Properties predicted by machine learning for real and hypothetical materials (not first-principles results)

| Crystal | Symmetry | Theory | ε<sub>2</sub> at 2 eV excluding the intraband (Drude) term |
|---|---|---|---|
| Hf<sub>3</sub>CoZn<sub>2</sub> intermetallic | P4/mmm, No. 123 | ML-r2SCAN | 23 |
| Li<sub>2</sub>PtCu intermetallic | Fm-3m, No. 225 | ML-r2SCAN | 16 |
| Zr<sub>6</sub>GaIr intermetallic | Immm, No. 71 | ML-r2SCAN | 25 |
| Y<sub>6</sub>RhCu<sub>2</sub>S<sub>3</sub> (yttrium rhodium copper sulfide) | C2/m, No. 12 | ML-r2SCAN | 8 |
| Y<sub>4</sub>InNi<sub>3</sub>Au<sub>3</sub> intermetallic | P3m1, No. 156 | ML-r2SCAN | 17 |
| Zr6OC | R32 | ML-r2SCAN | 20 |
| Sr<sub>2</sub>Pd<sub>2</sub>Ge (strontium palladium germanide) | C2/m, No. 12 | ML-r²SCAN+rVV10 | 13 |
| CsFe<sub>4</sub>As<sub>2</sub> (cesium iron arsenide) | R-3m, No. 166 | ML-r2SCAN | 12 |
| Zr<sub>4</sub>B (zirconium boride) | P4/nmm, No. 129 | ML-r2SCAN | 19 |
| Co3Si5P | P-3m1 | ML-r2SCAN | 9 |
| Pd<sub>4</sub>AuZn<sub>5</sub> intermetallic | P4/mmm, No. 123 | ML-r2SCAN | 7 |
| CaAu<sub>2</sub>Fe<sub>5</sub> intermetallic | Immm, No. 71 | ML-r2SCAN | 18 |
| La<sub>6</sub>SnSb<sub>5</sub> (lanthanum tin antimonide) | C2/m, No. 12 | ML-r²SCAN+rVV10 | 8 |
| Zn<sub>2</sub>In<sub>2</sub>Pt intermetallic | P4/mbm, No. 127 | ML-r2SCAN | 23 |
| Zr<sub>2</sub>Pd<sub>4</sub>Al<sub>3</sub> intermetallic | P-3m1, No. 164 | ML-r2SCAN | 16 |
| Ta<sub>2</sub>PtAl<sub>3</sub> intermetallic | P6<sub>3</sub>/mmc, No. 194 | ML-r2SCAN | 21 |